Machine-learning estimates for known or invented materials.

orthorhombic ordered Mg0.5Zn0.5O (space group Pmc21), Ge dopant on a Zn site, under the most favorable growth conditions for the defect by ML-r2SCAN with HSE06 band edges (remark: further charges may be stable) → formation energy in the +1 charge state with the Fermi level at the valence band maximum -1.15 eV
YOF (space group P21/c), interstitial H, in the growth that favours it most by ML-r2SCAN with HSE06 band edges (remark: further charges may be stable) → formation energy in the +1 charge state with the Fermi level at the valence band maximum -1.80 eV
K3TbAlSeF7 (space group P4/nmm), F vacancy, in the growth that favours it most by ML-r2SCAN with HSE06 band edges (remark: further charges may be stable) → formation energy in the +1 charge state with the Fermi level at the valence band maximum -1.56 eV
orthorhombic RbCu2VS4 (space group Ama2), Cl dopant on a S site, under the most favorable growth conditions for the defect by ML-r2SCAN with HSE06 band edges (remark: further charges may be stable) → formation energy in the +1 charge state with the Fermi level at the valence band maximum -0.03 eV